Surrogate-model predictions for possibly hypothetical materials (not first-principles results).

Within ML-HSE06, ZnSO4·4H2O in P21/c is found to have a predicted band gap E$_{g}$ of 6.83 eV.
Within ML-HSE06, copper gallium selenide (Cu$_{2}$Ga$_{2}$Se$_{5}$) in R3m, no. 160 is found to have a predicted band gap E$_{g}$ of 0.00 eV.
Within ML-HSE06, BaCaSi in Pnma is found to have a predicted band gap E$_{g}$ of 0.65 eV.
Within ML-DD-r²SCANH with spin-orbit coupling, calcium tantalum nickel oxide (Ca$_{3}$Ta$_{2}$NiO$_{9}$) in Cmcm, no. 63 is found to have a predicted band gap E$_{g}$ of 5.05 eV.
Mo$_{7}$As$_{8}$Se$_{14}$S$_{6}$O$_{6}$ in P3, no. 143 was studied in ML-G0W0 with spin-orbit coupling, where its predicted band gap E$_{g}$ equals 1.73 eV.
lanthanum tin oxide (La$_{2}$Sn$_{2}$O$_{5}$) in P4$_{2}$/m, no. 84 was studied in ML-HSE06, where its predicted band gap E$_{g}$ equals 2.44 eV.
Within ML-HSE06, InMn(CO$_{3}$)$_{2}$ in P$\bar{1}$, no. 2 is found to have a predicted band gap E$_{g}$ of 3.47 eV.
potassium nickel oxide (K$_{3}$NiO$_{4}$) in Fmm2, no. 42 was studied in ML-HSE06, where its predicted band gap E$_{g}$ equals 2.62 eV.
calcium lutetium indium oxide (Ca$_{2}$LuInO$_{6}$) in R$\bar{3}$m, no. 166 was studied in ML-HSE06, where its predicted band gap E$_{g}$ equals 3.53 eV.
Within ML-HSE06, Pd$_{3}$CrPt$_{4}$ intermetallic in P$\bar{4}$3m, no. 215 is found to have a predicted band gap E$_{g}$ of 0.00 eV.
Within ML-HSE06, magnesium copper mercury sulfide (MgCu$_{3}$HgS$_{5}$) in Imm2, no. 44 is found to have a predicted band gap E$_{g}$ of 0.00 eV.
silver tungsten selenide (AgW$_{7}$Se$_{16}$) in Cm, no. 8 was studied in ML-HSE06, where its predicted band gap E$_{g}$ equals 0.00 eV.